Output of a DFT surrogate for known or invented materials

ML-r²SCAN+rVV10 with HSE06 band edges gives 1L-BiOCl on a ZrTe2 electrode (remark: this method failed a lab check) an electron barrier height of 0.32 eV.
ML-r²SCAN+rVV10 predicts that a-Zr40.4O17.3N42.3 (remark: a learned potential made the glass) has a density ρ of 5.57 g/cm³.
ML-r²SCAN+rVV10 with HSE06 band edges predicts that 1L-SnSe2 on a Rh(100) electrode (remark: this method failed a lab check) has an electron barrier height of 0.26 eV.
ML-r2SCAN predicts that TlAgI2 (I4/mcm) has an effective mass of holes of 0.76 m_e.
ML-r²SCAN+rVV10 with HSE06 band edges predicts that the MgTiO3(0001) (ilmenite structure)/Pt(111) interface has an electron barrier height of 3.32 eV.
ML-r²SCAN+rVV10 gives a MgPd(100)/Nb(100) stack (remark: this method failed a lab check) an interfacial work of separation of 4.10 J m⁻².
an ML model of the study of a defect (r²SCAN, against HSE06's band edges) gives Cu on V's site in ScVO4 (I41/amd) (remark: further charges may be stable) a ΔHf of the defect at EF = E_VBM + Eg/2 in its most favorable growth limit of 3.54 eV.
ML-r²SCAN+rVV10 predicts that a WN(0001)/Sr2NI(0001) stack (remark: this method failed a lab check) has an interfacial work of separation of 0.67 J m⁻².
ML-r²SCAN with HSE06's shift gives a-Si-Al-Ge-O (cation ratio Si:Al:Ge = 74:23:3) (remark: a learned potential made the glass; this method failed a lab check) an estimated Tauc band gap of 6.27 eV.
ML-HSE06 predicts that YbNi2O4 (P21) has an estimated energy band gap of 1.72 eV.
ML-r2SCAN predicts that crystalline Hf on amorphous HfSiO4 (remark: a learned potential made the glass) has a work of separation with slabs frozen at the interface geometry of 3.13 J m⁻².
ML-r²SCAN+rVV10 predicts that the Ta-ended TaB2(0001) (aluminium diboride structure)/Rh(001) interface (remark: this method failed a lab check) has an interfacial work of separation of 6.46 J m⁻².